Values estimated by a neural network for real and hypothetical materials (not calculations)

With ML-HSE06, we obtain for the (11-2) RbRuV2O7 surface [P2/c] (from the bulk band edges) a valence band maximum below the vacuum level of 6.41 eV.

With ML-r2SCAN, we obtain for the (11-20) RbYTeSe surface [R3m] (from the bulk band edges) a valence band maximum below the vacuum level of 4.34 eV.

Calculations on the (100) AgSSnN surface [C2/c] (from the bulk band edges) with ML-HSE06 yield a valence band maximum below the vacuum level of 5.81 eV.

Calculations on the (01-1) C23H16S surface [P-1] (from the bulk band edges) with ML-HSE06 yield a valence band maximum below the vacuum level of 5.14 eV.

Calculations on the (100) K2Mg3F8 surface [C2/m] (from the bulk band edges) with ML-HSE06 yield a valence band maximum below the vacuum level of 7.07 eV.

With ML-HSE06, we obtain for the (0001) W3Br2S4 surface [P-6m2] (from the bulk band edges) a valence band maximum below the vacuum level of 5.24 eV.

Calculations on the (100) Cs5BiO4 surface [C2/m] (from the bulk band edges) with ML-r2SCAN+rVV10 yield a valence band maximum below the vacuum level of 1.98 eV.

Calculations on the (11-20) surface of SrMg2As2 [P-3m1] (from the bulk band edges) with ML-HSE06 yield a valence band maximum below the vacuum level of 4.41 eV.

Calculations on the (110) GeOS surface [P213] (from the bulk band edges) with ML-HSE06 yield a valence band maximum below the vacuum level of 7.75 eV.

Calculations on the (331) Ag6MoS2O12 surface [Fd-3m] (from the bulk band edges) with ML-HSE06 yield a valence band maximum below the vacuum level of 6.56 eV.

With ML-HSE06, we obtain for the (01-12) AgMn2(PO4)3 surface [R-3c] (from the bulk band edges) a valence band maximum below the vacuum level of 8.60 eV.

Calculations on the (310) Zr3Ni4Bi2Sb2 surface [I-42m] (from the bulk band edges) with ML-r2SCAN yield a valence band maximum below the vacuum level of 4.34 eV.

Calculations on the (101) Mg2ZnSi3Ag6S12 surface [I-42m] (from the bulk band edges) with ML-r2SCAN yield a valence band maximum below the vacuum level of 5.88 eV.

With ML-HSE06, we obtain for the (001) facet of Cs3GeO3(NH2) [P-1] (from the bulk band edges) a valence band maximum below the vacuum level of 4.03 eV.

Calculations on the (21-31) facet of CrSi2 (chromium disilicide) [P6222] (from the bulk band edges) with ML-r2SCAN yield a valence band maximum below the vacuum level of 4.42 eV.

With ML-r2SCAN+rVV10, we obtain for the (10-12) Ra3Te2Se surface [P-3m1] (from the bulk band edges) a valence band maximum below the vacuum level of 4.51 eV.